ML estimates for materials that may not exist (not first-principles results)

Ga2MgSiN4 (C2, no. 5); ML-r2SCAN meta-GGA; mean electron effective mass: 0.29 electron masses